In0.1875Al0.0625Ga0.75As/In0.1875Ga0.8125As on AlAs0.5P0.5(110) by ML-HSE06 + spin-orbit coupling (remark: this method failed a lab check) → electron barrier from In$_{0.1875}$Al$_{0.0625}$Ga$_{0.75}$As into In$_{0.1875}$Ga$_{0.8125}$As -0.05 eV
In$_{0.3125}$Al$_{0.6875}$P/GaAs$_{0.875}$P$_{0.125}$ heterostructure, pseudomorphic on In$_{0.0625}$Ga$_{0.9375}$As(001) by ML-HSE06 + spin-orbit coupling (remark: this method failed a lab check) → electron barrier from In$_{0.3125}$Al$_{0.6875}$P into GaAs$_{0.875}$P$_{0.125}$ 0.05 eV
In0.1875Ga0.8125As0.75Sb0.25/In0.25Ga0.75P on GaP(001) by ML-HSE06 + spin-orbit coupling (remark: this method failed a lab check) → electron barrier from In$_{0.1875}$Ga$_{0.8125}$As$_{0.75}$Sb$_{0.25}$ into In$_{0.25}$Ga$_{0.75}$P 0.33 eV
GaAs/Zn$_{0.4375}$Cd$_{0.5625}$S heterostructure, pseudomorphic on In$_{0.0625}$Al$_{0.9375}$P(001) by ML-HSE06 + spin-orbit coupling (remark: this method failed a lab check) → electron barrier from GaAs into Zn$_{0.4375}$Cd$_{0.5625}$S -0.46 eV
In$_{0.125}$Al$_{0.1875}$Ga$_{0.6875}$As$_{0.5}$Sb$_{0.5}$/In$_{0.875}$Ga$_{0.125}$As$_{0.375}$P$_{0.625}$ heterostructure, pseudomorphic on InP$_{0.8125}$Sb$_{0.1875}$(001) by ML-HSE06 + spin-orbit coupling (remark: this method failed a lab check) → electron barrier from In$_{0.125}$Al$_{0.1875}$Ga$_{0.6875}$As$_{0.5}$Sb$_{0.5}$ into In$_{0.875}$Ga$_{0.125}$As$_{0.375}$P$_{0.625}$ -0.37 eV
Zn$_{0.625}$Mg$_{0.375}$S/In$_{0.5625}$Ga$_{0.4375}$P heterostructure, pseudomorphic on In$_{0.25}$Ga$_{0.75}$As(110) by ML-HSE06 + spin-orbit coupling (remark: this method failed a lab check) → electron barrier from Zn$_{0.625}$Mg$_{0.375}$S into In$_{0.5625}$Ga$_{0.4375}$P -0.17 eV
In$_{0.6875}$Al$_{0.3125}$As/Al$_{0.8125}$Ga$_{0.1875}$As$_{0.4375}$Sb$_{0.5625}$ heterostructure, pseudomorphic on InP(001) by ML-HSE06 + spin-orbit coupling (remark: this method failed a lab check) → electron barrier from In$_{0.6875}$Al$_{0.3125}$As into Al$_{0.8125}$Ga$_{0.1875}$As$_{0.4375}$Sb$_{0.5625}$ 0.73 eV
GaAs/Zn$_{0.8125}$Mg$_{0.1875}$Se heterostructure, pseudomorphic on GaAs(001) by ML-HSE06 + spin-orbit coupling (remark: this method failed a lab check) → electron barrier from GaAs into Zn$_{0.8125}$Mg$_{0.1875}$Se 0.12 eV
In$_{0.25}$Ga$_{0.75}$As$_{0.1875}$Sb$_{0.8125}$/In$_{0.375}$Ga$_{0.625}$As$_{0.5}$Sb$_{0.5}$ heterostructure, pseudomorphic on GaSb(001) by ML-HSE06 + spin-orbit coupling (remark: this method failed a lab check) → electron barrier from In$_{0.25}$Ga$_{0.75}$As$_{0.1875}$Sb$_{0.8125}$ into In$_{0.375}$Ga$_{0.625}$As$_{0.5}$Sb$_{0.5}$ -0.22 eV
AlP/Mg$_{0.0625}$Zn$_{0.9375}$O heterostructure, pseudomorphic on Al$_{0.625}$Ga$_{0.375}$N(10$\bar{1}$0) by ML-HSE06 + spin-orbit coupling (remark: this method failed a lab check) → electron barrier from AlP into Mg$_{0.0625}$Zn$_{0.9375}$O -0.23 eV
In$_{0.3125}$Al$_{0.6875}$As/In$_{0.0625}$Al$_{0.9375}$As heterostructure, pseudomorphic on InP(110) by ML-HSE06 + spin-orbit coupling (remark: this method failed a lab check) → electron barrier from In$_{0.3125}$Al$_{0.6875}$As into In$_{0.0625}$Al$_{0.9375}$As 0.07 eV
CdTe/Cd$_{0.625}$Mg$_{0.375}$Te heterostructure, pseudomorphic on CdS$_{0.5}$Te$_{0.5}$(001) by ML-HSE06 + spin-orbit coupling (remark: this method failed a lab check) → electron barrier from CdTe into Cd$_{0.625}$Mg$_{0.375}$Te 0.35 eV